{"formula": "MnGaAlTe4", "sg": "#31", "xc": "ML-HSE06", "predicted direct band gap [eV]": 1.70}
{"formula": "PtICl3", "sg": "#12", "xc": "ML-HSE06", "predicted direct band gap [eV]": 1.71}
{"formula": "K2ZnSn2O6", "sg": "#166", "xc": "ML-HSE06", "predicted direct band gap [eV]": 4.12}
{"formula": "Sr5Zn2Hf7(BO3)14", "sg": "R3", "xc": "ML-PBE0", "predicted direct band gap [eV]": 7.34}
{"formula": "Ti(CN2)2", "sg": "#70", "xc": "ML-PBEsol", "predicted direct band gap [eV]": 0.82}
{"formula": "BaLiO3", "sg": "#139", "xc": "ML-r2SCANh", "predicted direct band gap [eV]": 3.05}
{"formula": "Rb2MgH4", "sg": "I4/mmm", "xc": "ML-GW (G0W0 from r2SCAN)", "predicted direct band gap [eV]": 5.88}
{"formula": "C16H10F10KZrO", "sg": "P-1", "xc": "ML-r2SCAN+rVV10", "predicted direct band gap [eV]": 2.77}
{"formula": "Sr2Mg(AlO3)2", "sg": "#166", "xc": "ML-r2SCAN+rVV10", "predicted direct band gap [eV]": 4.26}
{"formula": "YAlCd2O5", "sg": "#9", "xc": "ML-HSE06", "predicted direct band gap [eV]": 3.01}
{"formula": "Sr2VN3", "sg": "#36", "xc": "ML-HSE06", "predicted direct band gap [eV]": 2.74}
{"formula": "Rb2AcAg5Bi2S8", "sg": "#2", "xc": "ML-r2SCAN+rVV10", "predicted direct band gap [eV]": 1.78}
{"formula": "ScHfTaO6", "sg": "P321", "xc": "ML-r2SCAN", "predicted direct band gap [eV]": 4.46}
{"formula": "Tl2NaCeBr6", "sg": "#14", "xc": "ML-r2SCAN+U", "predicted direct band gap [eV]": 2.29}
{"formula": "Li2B2Se3O10", "sg": "#62", "xc": "ML-r2SCAN", "predicted direct band gap [eV]": 4.80}
{"formula": "BaB2O(OH)6", "sg": "P42/n", "xc": "ML-HSE06", "predicted direct band gap [eV]": 7.42}
{"formula": "CdInGaO4", "sg": "#63", "xc": "ML-HSE06", "predicted direct band gap [eV]": 2.48}
{"formula": "Sr3BeO4", "sg": "Pm-3m", "xc": "ML-HSE06", "predicted direct band gap [eV]": 3.93}
{"formula": "Ho3IrO6", "sg": "#148", "xc": "ML-r2SCAN+U", "remark": "4f levels left out", "predicted direct band gap [eV]": 2.72}
{"formula": "CdAl2SnAs4", "sg": "#190", "xc": "ML-r2SCAN+rVV10", "predicted direct band gap [eV]": 0.87}
{"formula": "Mn2YbSO6", "sg": "Fm-3m", "xc": "ML-r2SCAN", "predicted direct band gap [eV]": 0.38}
{"formula": "Lu2Si2PbO8", "sg": "#12", "xc": "ML-HSE06", "predicted direct band gap [eV]": 5.22}
{"formula": "Cs4KRb3Sn4S12", "sg": "C2", "xc": "ML-r2SCAN+rVV10", "predicted direct band gap [eV]": 2.74}
{"formula": "CeMoO5", "sg": "#15", "xc": "ML-r2SCAN", "predicted direct band gap [eV]": 1.98}